Task: estimate the ML-r2SCAN+U result for Fr3MnO4 in Imm2.
Answer: estimated electronic band gap 2.21 eV

Task: estimate the ML-HSE06 on a learned potential's paths result for O migration by the vacancy mechanism in Ba2GeO4 in I4/mmm (charge: -2, path: the easiest).
Answer: migration barrier Em 0.59 eV

Q: What does ML-r2SCAN, quasi-harmonic to first order give for Zr2Cr6SnO14 in Pna21?
A: The mean linear thermal expansion coefficient at 300 K from r2SCAN is 6.1 ppm/°C.

Q: What does ML-r2SCAN give for the carbon–scandium anti-site defect pair in ScC2 in Fd-3m (charge: 0)?
A: The close anti-site pair energy is 9.11 eV.

Task: estimate the ML-r2SCAN with HSE06's shift result for amorphous Ir64Al19B14Sc3 oxide (remark: a learned potential made the glass; this method failed a lab check).
Answer: estimated Tauc-plot optical bandgap 3.88 eV

Q: What does ML-r2SCAN with HSE06 band edges give for an oxygen self-interstitial in Zn3O(MoO4)2 in P1 (defect formation energy minimized over growth conditions) (remark: further charges may be stable)?
A: The defect formation energy E^f for a mid-gap Fermi level is 2.34 eV.

Q: What does ML-r2SCAN give for BaCuIn2Ge in I4mm?
A: The bulk resistivity at room temperature is 21.1 μΩ-cm.

Q: What does ML-r2SCAN+rVV10, without spin-orbit coupling, over all directions give for Ba3RuV4O15 in P4/mbm?
A: The electron band mass is 18.7 mₑ.